Properties predicted by machine learning:

crystal & symmetry & theory & density [g/cm³] \\
\hline
Ba₂VB₃Ta & Immm & ML-DFT (r2SCAN) & 6.1 \\